A fitted model's guesses (not calculations):

ML-r2SCAN+rVV10 run on glassy Si0.64Ge0.36OxNy (N/(N+O) = 0.48) (remark: a learned potential made the glass) finished: mass per unit volume = 3.4 g/cm³
an ML model of the study of adsorption in HSE06 (starting from r2SCAN's structures) run on Mg5Mn2Sn2Pd10(100) in P-1 finished: ΔE_ads(CO) at the HSE06 level = -0.9 eV
ML-r2SCAN+rVV10 run on Rb5InS4 in Pbca finished: incompressibility = 19 GPa
ML-DFT-r2SCAN run on Cs4EuVS2O13 in Amm2 finished: average electron effective mass = 27 m₀
ML-DFT-r2SCAN run on LuOs2SiC in Cmcm finished: incompressibility = 230 GPa
an ML model of the study of a defect (r2SCAN, against HSE06's band edges) run on CaSiO3 in C2/c, interstitial Cu (remark: further charges may be stable) finished: energy of formation of the defect with the Fermi energy at the gap centre, in the growth limit that favours it = 1.8 eV
ML-DFT-r2SCAN run on NbCu2As2O4Te2 in C2/m finished: heat of formation = -1.2 eV per atom
ML-DFT-r2SCAN run on Ru2TcGa in Fm-3m finished: plasma frequency = 3.2 eV